crystal, space group, theory, result
monoclinic C9H12INO3, P21, ML-r2SCAN+rVV10, "estimated smallest direct band-gap energy Eg,dir 3.79 eV"
SrMnWO6, P312, ML-r2SCAN+U, speed of sound (longitudinal) 5.50 km s⁻¹